Hf6RuSi2 in P-62m | ML-r2SCAN meta-GGA | DOS at EF: 1.00 per eV per atom
SnAl3Pt4Ta3Ti in P-43m, #215 | ML-r2SCAN meta-GGA | phonon free energy at 600 K: -139 meV per atom
Zr3SiO8 in I-42m, #121 | ML-r2SCAN meta-GGA | binding energy E_pol of a hole polaron: 301 meV
KLaW2O8 in C2/c, at 300 K | ML-r2SCAN meta-GGA | 90% quantile of the κL-weighted phonon frequency distribution: 277 1/cm
Zr5CaGe2 in Immm, #71 | ML-r2SCAN meta-GGA | Poisson coefficient: 0.283
Zn14Sc7Zr36Mg in R-3m, #166 | ML-r2SCAN meta-GGA | interband ε2 at 5 eV: 6.33
P63/mmc AuSn(10-11) on P4/mmm K2PdCl4(111) | ML-r2SCAN+rVV10 | shortest interfacial contact distance: 2.51 angstrom
(H3S)(HF)3F in P-1 | ML-r2SCAN+rVV10 | cohesive energy: 3.10 eV per atom
CrInLa3S7 in P1, #1, T/K = 300 | ML-r2SCAN meta-GGA | lattice thermal diffusivity αL: 0.46 mm²/s
PtW2La4 in I-42d, #122 | ML-r2SCAN meta-GGA | predicted band gap including spin-orbit coupling: 0.00 eV
RuZn2BiO8 in Cmmm, #65 | ML-r2SCAN meta-GGA | interband ε2 at 1.5 eV: 10.1
Co31CrSi15B in Pm, #6 | ML-r2SCAN meta-GGA | cohesive energy: 5.03 eV per atom
F-43m ZrCoBi(110) on P4mm BaTiO3(110), fit 2 | ML-r2SCAN+rVV10 | shortest interfacial contact distance: 1.95 angstrom
TiGa2ZnN4 in I-42m, #121 | ML-r2SCAN meta-GGA | maximum longitudinal piezoelectric strain constant: 1.8 pC/N
Ga2La4O in I4/mmm, #139 | ML-r2SCAN meta-GGA | spectral reflectance R(λ) at 633 nm: 51.0 %
Pb2MnAs2O6 in C2/m, #12 | ML-r2SCAN+U | B: 48 GPa